The following values are all machine-learning estimates of the named functional's results, rather than calculations or measurements. Some random noise has been added.

The table lists the surrogate r2SCAN film-substrate work of separation (including relaxation, with the impurity remaining on the surface where it is more stable) for the TiAl(101)/rutile-type IrO2(100) interface with an amount of F equivalent to 0.20 ML (remark: not checked against measurements) as about 4.6 J/m².
This section concerns the Ti(0001)-on-Sr-ended orthorhombic perovskite-type SrHfO3(010) interface carrying C at 0.18 monolayer coverage (remark: this method failed a lab check: a work of adhesion's change between two substrates), whose relaxed work of separation (impurity left on the energetically preferred surface) in surrogate r2SCAN+rVV10 is 2.0 J/m².
Within surrogate r2SCAN, the separation energy per unit area (after relaxation, impurity kept on the side that minimizes the energy) for the Ru(0001)/CaF2(111) (fluorite structure) interface with a sheet density of 9.0e14 F atoms per cm² (remark: not checked against measurements) comes to 0.7 J/m².
Entry for the Zn(0001)/orthorhombic perovskite-type LaScO3(100) boundary decorated with Cl at 13.9 atoms per nm² (remark: not checked against measurements): surrogate r2SCAN relaxed work of separation (cost per unit area of detaching the film, with the impurity on the more favourable face) = 0.27 J/m2.
The value we adopt for the surrogate r2SCAN+rVV10 relaxed adhesion energy (work per area to split the interface, minimized over which surface keeps the impurity) of In(101) deposited over an amount of H equivalent to 3/4 ML on tetragonal zirconia-type ZrO2(101) (remark: this method failed a lab check: a work of adhesion's change between two substrates) is about 0.37 J/m².
The surrogate r2SCAN functional places the relaxed work of separation (cost per unit area of detaching the film, with the impurity on the more favourable face) for Cu(111) in contact with Ta-ended tungsten carbide-type TaN(0001) across an interface containing a sheet density of 1.2e15 Cl atoms per cm² (remark: not checked against measurements) at about 0.2 J/m².
We consider the CuZn(110)-on-GaN(10-10) (wurtzite structure) interface carrying Si at 0.75 monolayer coverage (remark: not checked against measurements), for which the surrogate r2SCAN interfacial work of separation is about 1.89 J/m².
Note on Al(111) deposited over F at a coverage of 3/4 ML on Si3N4(10-10) (β-silicon nitride structure) (remark: not checked against measurements): work of separation (relaxed, with the impurity staying on whichever surface gives the lower energy) with surrogate r2SCAN is 2.5 J/m².
When an overlayer of Pt(111) on Al2SiO5(101) (andalusite structure) with 13.3 F atoms per square nanometre at the buried interface (remark: not checked against measurements) is treated with surrogate r2SCAN, the relaxed work of separation (cost per unit area of detaching the film, with the impurity on the more favourable face) is about 0.7 J/m2.
Surrogate r2SCAN+rVV10 relaxed adhesion energy (work per area to split the interface, minimized over which surface keeps the impurity) for a layer of CuAu(101) on a substrate of ZnF2(110) (rutile structure) with 3.2 atoms/nm² of F sandwiched between them (remark: this method failed a lab check: a work of adhesion's change between two substrates): 0.7 J/m².
